Machine-learned estimates follow: all values approximate what the named method would give, and none is a calculation or measurement. Some random noise has been added.

For the relaxed separation work (lower of the values for leaving the impurity on the film or on the substrate) of the interface between Tl(0001) and rock salt-type ZrC(001) containing an amount of F equivalent to 1.33 ML (remark: not checked against measurements), ML-r2SCAN yields about 1.05 J/m².
This section concerns TiN(001) bonded to ilmenite-type MgTiO3(10-14) with C impurities at 2.7e14 cm⁻² in between (remark: this method failed a lab check: a work of adhesion's change between two substrates), whose film-substrate work of separation (including relaxation, with the impurity remaining on the surface where it is more stable) in ML-r2SCAN+rVV10 is 1.2 J/m².
Turning to Sn(100) bonded to corundum-type Al2O3(0001) with B at a coverage of 3/4 ML in between (remark: this method failed a lab check: a work of adhesion's change between two substrates), the ML-r2SCAN+rVV10 relaxed work of separation amounts to 0.99 J/m².
For the Sn(100)/PtSi(111) (MnP structure) interface after the addition of 2.3 atoms/nm² of N (remark: not checked against measurements), the relaxed separation energy per unit area expected from ML-r2SCAN is 1.2 J/m².
ML-r2SCAN+rVV10 relaxed separation work (lower of the values for leaving the impurity on the film or on the substrate) for the Sn(100)/Mo-ended CuAl2-type Mo2B(001) boundary decorated with 8.7 atoms/nm² of N (remark: this method has passed no lab check, and failed one on pairs that react): 0.82 J/m2.
If ML-r2SCAN is used for a film of RuAl(110) on LaScO3(001) (orthorhombic perovskite structure) with 10.7 atoms of N per square nanometre at the interface (remark: not checked against measurements), the resulting work of separation (relaxed, with the impurity staying on whichever surface gives the lower energy) is about 1.6 J/m².
With the ML-r2SCAN functional, the relaxed adhesion energy (work per area to split the interface, minimized over which surface keeps the impurity) for the CuAu(101)/cuprite-type Cu2O(111) interface after the addition of P at a dose of 7.5e14 cm^-2 (remark: not checked against measurements) works out to 0.8 J/m2.
Property: relaxed separation work; system: BaO-ended BaSnO3(001) (cubic perovskite structure) coated with Fe(110), with 0.72 ML of S at the boundary (remark: this method failed a lab check: a work of adhesion's change between two substrates); ML-r2SCAN+rVV10 value: 0.4 J/m2.
What does ML-r2SCAN give for the impurity-modified work of separation of a film of TiAl(101) on Ti-ended 211 MAX-type Ti2SnC(0001) with 5.8 atoms of Cr per square nanometre at the interface (remark: not checked against measurements)? 2.8 J/m².
For the Rh(111)/rutile-type OsO2(101) interface after the addition of Ti at 10.2 atoms per nm² (remark: not checked against measurements), the ML-r2SCAN relaxed film-substrate work of separation is 4.2 J/m2.
Next is CuAu(101)/rhombohedral oxyfluoride-type YOF(0001) with 2.4 atoms/nm² of Al between film and substrate (remark: not checked against measurements), where ML-r2SCAN puts the film-substrate work of separation (including relaxation, with the impurity remaining on the surface where it is more stable) at 0.3 J/m2.
We consider Y(0001) on ZrO2(001) (tetragonal zirconia structure) with 1.4e15 atoms/cm² of F between them (remark: not checked against measurements), for which the ML-r2SCAN relaxed work of separation (cost per unit area of detaching the film, with the impurity on the more favourable face) is 1.21 J/m².
The table lists the ML-r2SCAN work of adhesion (energy per area to part the interface into relaxed surfaces, leaving the impurity where the energy is lower) for Co(0001) deposited over an amount of H equivalent to 0.43 ML on CeO2(111) (fluorite structure) (remark: not checked against measurements) as about 1.02 J/m².
When a film of Cu(001) on V-ended V2AlC(0001) (211 MAX structure) with Mg impurities at 1.3e15 cm⁻² at the interface (remark: not checked against measurements) is treated with ML-r2SCAN, the work of separation (relaxed, with the impurity staying on whichever surface gives the lower energy) is 2.5 J/m².
Entry for the interface between Au(001) and NaCl(110) (rock salt structure) containing an amount of B equivalent to 0.62 ML (remark: not checked against measurements): ML-r2SCAN relaxed separation work (lower of the values for leaving the impurity on the film or on the substrate) = 0.3 J/m2.
